| Crystal | Space group | Case | Method | Remark | Transition level above valence band (+1/0) [eV] |
|---|---|---|---|---|---|
| ScNb4Ga3O16 | Cmcm | interstitial Li | ML-r2SCAN with HSE06 band edges | further charges may be stable | 4.07 |
| CaSiN2 | Cmce | N vacancy | ML-DFT-HSE06 | further charges may be stable | 3.24 |
| Ba1 In2 O4 | P21/c | vanadium on the In site | ML-r2SCAN with HSE06 band edges | further charges may be stable | 2.50 |
| Ba2 Np1 O6 Zn1 | Fm-3m | Ho on the Ba site (Ho_Ba) | ML-r2SCAN with HSE06 band edges | further charges may be stable; 4f levels left out | 2.91 |
| Ag1 Al1 Hg2 S4 | I-42m | H interstitial (H_i) | ML-DFT-HSE06 | further charges may be stable | 1.57 |
| PbTiO3 | I4/m | Nb on Ti's site | ML-r2SCAN with HSE06 band edges | further charges may be stable | 3.20 |
| Al1 Ge1 P1 | P3m1 | O on the P site (O_P) | ML-DFT-HSE06 | further charges may be stable | 0.38 |
| CdZn4Te4Se | Imm2 | Al on Zn's site | ML-DFT-HSE06 | further charges may be stable | 2.02 |
| As1 In2 P1 | P-4m2 | O on the P site (O_P) | ML-DFT-HSE06 | further charges may be stable | 0.86 |
| H2 O2 Zn1 | P212121 | F on the O site (F_O) | ML-r2SCAN with HSE06 band edges | further charges may be stable | 4.26 |
| Hf3 O8 Zr1 | P-1 | Nb on the Hf site (Nb_Hf) | ML-r2SCAN with HSE06 band edges | further charges may be stable | 3.66 |
| O8 Sr2 Zr3 | C2/m | Pr on the Sr site (Pr_Sr) | ML-r2SCAN with HSE06 band edges | further charges may be stable; 4f levels left out | 5.00 |
| KCaPSe4 | P21/m | Se on Ca's site | ML-DD-RSH-CAM | further charges may be stable | 0.71 |
| Ba1 Bi2 La4 O10 | P21/c | N on the O site (N_O) | ML-r2SCAN with HSE06 band edges | further charges may be stable | 0.94 |
| RaIn2O4 | P21/c | In vacancy | ML-r2SCAN with HSE06 band edges | further charges may be stable | 0.93 |
| C3 Sc4 | I-43d | Zr on the Sc site (Zr_Sc) | ML-r2SCAN with HSE06 band edges | further charges may be stable | 0.99 |
| Cd1 Ge2 P4 Zn1 | I-4 | Sb on the Ge site (Sb_Ge) | ML-DFT-HSE06 | further charges may be stable | 1.49 |
| Au2 Ca1 O4 | I41/a | Co on the O site (Co_O) | ML-r2SCAN with HSE06 band edges | further charges may be stable | 1.39 |
| Cu1 F4 N1 O1 | C2/c | Mg on the Cu site (Mg_Cu) | ML-r2SCAN+rVV10 with HSE06 band edges | further charges may be stable | 1.51 |
| trechmannite (AgAsS2) | - | N on the As site (N_As) | ML-r2SCAN+rVV10 with HSE06 band edges | further charges may be stable | 0.35 |
| Ba1 N2 O2 Si2 | Pbcn | C on the N site (C_N) | ML-r2SCAN with HSE06 band edges | further charges may be stable | 0.70 |
| GaN | P63mc | Mn on Ga's site | ML-DFT-r2SCAN | further charges may be stable | 1.20 |
| Er1 Na1 S2 | R-3m | Na self-interstitial (Na_i) | ML-DD-RSH-CAM | further charges may be stable; 4f levels left out | 3.85 |
| Zn2BeO3 | Imm2 | Al on Be's site | ML-r2SCAN with HSE06 band edges | further charges may be stable | 3.51 |